Properties predicted by machine learning for known or invented materials (not first-principles results).

When the point defect N$_\text{Te}$ in tetragonal CdBeTe$_2$ (I$\bar{4}$2d, tetragonal) is calculated with ML-HSE06 (remark: further charges may be stable), the E$_{CBM}$ - E(-1/0) is 2.7 eV.
When the point defect Zr$_\text{Tm}$ in orthorhombic TmNaSe$_2$ (P2$_1$2$_1$2$_1$, orthorhombic) is calculated with ML-DD-RSH-CAM (remark: further charges may be stable; 4f levels left out), the E$_{CBM}$ - E(-1/0) is 0.3 eV.
When the point defect K$_\text{Ba}$ in trigonal BaMg$_2$Sb$_2$ (P$\bar{3}$m1, trigonal) is calculated with ML-r²SCAN+rVV10 with HSE06 band edges (remark: further charges may be stable), the E$_{CBM}$ - E(-1/0) is 1.4 eV.
When the point defect P$_\text{Se}$ in monoclinic GeIrSe (P2$_1$, monoclinic) is calculated with ML-HSE06 (remark: further charges may be stable), the E$_{CBM}$ - E(-1/0) is 1.3 eV.
When the point defect O$_\text{i}$ in monoclinic RaC$_2$O$_5$ (C2/c, monoclinic) is calculated with ML-DD-RSH-CAM (remark: further charges may be stable), the E$_{CBM}$ - E(-1/0) is 4.4 eV.
When the point defect P$_\text{Se}$ in orthorhombic CsAgSe$_4$ (Pmna, orthorhombic) is calculated with ML-r²SCAN+rVV10 with HSE06 band edges (remark: further charges may be stable), the E$_{CBM}$ - E(-1/0) is 0.9 eV.
We ran ML-HSE06 on the point defect B$_\text{Ra}$ in rhombohedral RaTi(BO$_3$)$_2$ (R$\bar{3}$m, rhombohedral) (remark: further charges may be stable) and found that its E$_{CBM}$ - E(-1/0) is 0.6 eV.
We ran ML-HSE06 on the point defect V$_\text{S}$ in monoclinic ordered In$_{0.5}$Al$_{0.5}$ZnS$_2$ (C2/c, monoclinic) (remark: further charges may be stable) and found that its E$_{CBM}$ - E(-1/0) is 0.7 eV.